Machine-learning estimates, not calculations

Ge (space group Fd-3m), Mn migration by the interstitial mechanism, diamond-cubic, charge +1 by ML-r2SCAN meta-GGA → migration barrier 0.38 eV
α-quartz SiO2 (space group P3221), F on O's site next to Sc on Si's site by ML-HSE06 hybrid DFT → binding energy (energy released on pairing) for F_O^{1+} + Sc_Si^{0} -> (F_O–Sc_Si)^{1+} 1.55 eV
4H-SiC (space group P63mc), Au on C's site next to N on C's site by surrogate HSE06 hybrid DFT → binding energy (energy released on pairing) for Au_C^{3-} + N_C^{1+} -> (Au_C–N_C)^{2-} 1.59 eV
indium gallium zinc oxide (space group P2/m, No. 10), Mg_Ga–Cd_Ga complex, an ordered alloy by surrogate HSE06 hybrid DFT → binding energy (energy released on pairing) for Cd_Ga^{1+} + Mg_Ga^{0} -> (Cd_Ga–Mg_Ga)^{1+} 0.29 eV
hafnon (hafnium(IV) silicate), Ti_Si–Sc_Si complex by estimated HSE06 hybrid DFT → binding energy (energy released on pairing) for neutral pair from neutral constituents 0.17 eV
gallium monophosphide, Ti_Ga–N_P complex by ML-predicted HSE06 hybrid DFT (remark: shallow levels aren't counted) → (0/1-) acceptor level above the valence band 1.74 eV
indium monophosphide, Mo_In–As_In complex by surrogate HSE06 hybrid DFT (remark: shallow levels aren't counted) → (2+/1+) double donor level above the valence band 0.63 eV
monoclinic hafnium(IV) oxide (space group P21/c, No. 14), Ta_Hf–As_O complex by ML-HSE06 hybrid DFT → binding energy (energy released on pairing) for As_O^{1-} + Ta_Hf^{0} -> (As_O–Ta_Hf)^{1-} 0.5 eV
zinc-blende CdTe (space group F-43m), Cl on Te's site next to interstitial N by ML-predicted HSE06 hybrid DFT (remark: shallow levels aren't counted) → (2+/1+) double donor level above the valence band 0.08 eV
BN (space group F-43m), C on B's site next to Si on B's site by ML-HSE06 hybrid DFT → binding energy (energy released on pairing) for C_B^{1-} + Si_B^{1-} -> (C_B–Si_B)^{2-} 1.31 eV
magnesium monoxide, V_O–F_O complex by ML-HSE06 hybrid DFT → binding energy (energy released on pairing) for F_O^{1+} + V_O^{2+} -> (F_O–V_O)^{3+} -0.76 eV
gallium monoarsenide, W_Ga–Se_As complex by ML-estimated HSE06 hybrid DFT → binding energy (energy released on pairing) for EF at the CBM 0.75 eV
ceria (CeO₂) (space group Fm3̄m), complex formed by Ag replacing Ce and an interstitial Ni atom by ML-predicted HSE06 hybrid DFT (remark: shallow levels aren't counted) → (2+/1+) double donor level below the conduction band 2.59 eV
zinc monoxide, Fe_i–Li_Zn complex by ML-HSE06 hybrid DFT → binding energy (energy released on pairing) for Li_Zn^{1-} + Fe_i^{1+} -> (Li_Zn–Fe_i)^{0} 1.05 eV
monoclinic gallium sesquioxide, Li_i–H_i complex by ML-HSE06 hybrid DFT → binding energy (energy released on pairing) for H_i^{1+} + Li_i^{1+} + 2 e⁻ -> (H_i–Li_i)^{0} 0.03 eV
cubic yttrium sesquioxide, In_Y–C_Y complex by estimated HSE06 hybrid DFT (remark: shallow levels aren't counted) → (3-/4-) transition level above the valence band 5.16 eV
monoclinic ZrO2 (space group P21/c), interstitial F next to interstitial vanadium (V, which isn't a vacancy) by surrogate HSE06 hybrid DFT → binding energy (energy released on pairing) for F_i^{1-} + vanadium_i^{0} -> (F_i–vanadium_i)^{1-} 0.28 eV
carbon (space group Fd-3m, No. 227), O_C–N_C complex by ML-HSE06 hybrid DFT → binding energy (energy released on pairing) for N_C^{1+} + O_C^{0} -> (N_C–O_C)^{1+} 2.51 eV
beta-trisilicon tetranitride, C_i–Zr_Si complex by ML-HSE06 hybrid DFT (remark: shallow levels aren't counted) → (2+/1+) double donor level above the valence band 0.98 eV
elemental silicon, Si-vacancy-assisted migration of Si-site Ru, singly positive by estimated r2SCAN meta-GGA → migration barrier 1.7 eV
zircon-type ZrSiO4, S_O–Mg_Zr complex by ML-estimated HSE06 hybrid DFT (remark: shallow levels aren't counted) → (0/2-) transition level above the valence band 2.5 eV
theta-aluminum(III) oxide, K_i–S_O complex by ML-HSE06 hybrid DFT → binding energy (energy released on pairing) for EF at the VBM -1.01 eV
CuAu-I ordered InGaAs2 (space group P-4m2), Cd on In's site next to Zn on Ga's site, an ordered alloy by ML-estimated HSE06 hybrid DFT → binding energy (energy released on pairing) for Cd_In^{1-} + Zn_Ga^{1-} -> (Cd_In–Zn_Ga)^{2-} -0.32 eV
zinc telluride, Zn-vacancy-assisted migration of Zn-site Ge, net charge 0 by ML-estimated r2SCAN meta-GGA → migration barrier 1.74 eV